P42/mnm MgF2(100) on a P-3m1 AgScSe2(10-10) substrate by ML-r2SCAN+rVV10 (remark: this method failed a lab check) => work of separation 0.63 J/m²
Fm-3m PbF2(110) on a P42/nmc HfO2(100) substrate by ML-r2SCAN+rVV10 (remark: this method failed a lab check) => work of separation 1.57 J/m²